Formula	Method	Remark	Work of separation W_sep [J m⁻²]
Pt(111)/anatase-structured TiO2(001)	ML-r2SCAN+rVV10	this method failed a lab check	1.19
Mo(110)/B-terminated HfB2(0001)	ML-r2SCAN+rVV10	this method failed a lab check	6.12
Cu(111)/LaInO3(010)	ML-r2SCAN+rVV10	this method failed a lab check	2.00
Re(0001)/MoSi2(110)	ML-r2SCAN+rVV10	this method failed a lab check	4.95
Na(110) on Al2O3(100) (β-gallia structure)	ML-r2SCAN+rVV10	this method failed a lab check	0.30
In(101)/TiSi-terminated Ti5Si3(10−11)	ML-r2SCAN+rVV10	this method failed a lab check	2.05
Ca(111)/CoSi(110)	ML-r2SCAN+rVV10	this method failed a lab check	2.37
Pd(001)/MoSi2(001)	ML-r2SCAN+rVV10	this method failed a lab check	4.74
Os(0001) on SrO(001) (rock salt structure)	ML-r2SCAN+rVV10	this method failed a lab check	0.96
Sb(0001)/Ta3N5(110)	ML-r2SCAN+rVV10	this method failed a lab check	0.48
Zn(0001)/TiC(001)	ML-r2SCAN+rVV10	this method failed a lab check	1.53
Cu(111)/KBr(001)	ML-r2SCAN+rVV10	this method failed a lab check	0.42
Au(111)/Mo-terminated Mo3Si(110)	ML-r2SCAN+rVV10	this method failed a lab check	3.45
Hf(0001)/Sr-terminated SrHfO3(010)	ML-r2SCAN+rVV10	this method failed a lab check	1.44
Sb(0001)/MgO(110)	ML-r2SCAN+rVV10	this method failed a lab check	0.56
Pt(111)/C-terminated W2C(110)	ML-r2SCAN+rVV10	this method failed a lab check	3.67
NiAl(110)/rutile-structured TiO2(101)	ML-r2SCAN+rVV10	this method failed a lab check	1.20
Zn(0001) on GeO2(110) (rutile structure)	ML-r2SCAN+rVV10	this method failed a lab check	0.81
CoAl(110) on MoN(10−11) (δ-MoN structure)	ML-r2SCAN+rVV10	this method failed a lab check	3.45
Zn(0001) on TiO2(110) (rutile structure)	ML-r2SCAN+rVV10	this method failed a lab check	0.86
Os(0001)/brookite-structured TiO2(110)	ML-r2SCAN+rVV10	this method failed a lab check	1.27
Bi(0001)/O-terminated PtCoO2(0001)	ML-r2SCAN+rVV10	this method failed a lab check	1.55
Cu(001)/Si2N2O(110)	ML-r2SCAN+rVV10	this method failed a lab check	1.72
Ce(001) on PbO(001) (litharge structure)	ML-r2SCAN+rVV10	this method failed a lab check	0.74
AgMg(110)/ZnF2(100)	ML-r2SCAN+rVV10	this method failed a lab check	1.30
AgMg(110) on NbO(110) (niobium monoxide structure)	ML-r2SCAN+rVV10	this method failed a lab check	2.17
Sr(001) on IrO2(110) (rutile structure)	ML-r2SCAN+rVV10	this method failed a lab check	3.53
Ir(001)/Zr-terminated Zr2SnC(0001)	ML-r2SCAN+rVV10	this method failed a lab check	6.16
Rh(001)/Ta3N5(011)	ML-r2SCAN+rVV10	this method failed a lab check	2.50
Na(110) on B-ended NbB2(0001) (aluminium diboride structure)	ML-r2SCAN+rVV10	this method failed a lab check	2.08
Fe(110)/MoB2(01−12)	ML-r2SCAN+rVV10	this method failed a lab check	4.09
Tl(0001)/Na2O(111)	ML-r2SCAN+rVV10	this method failed a lab check	0.43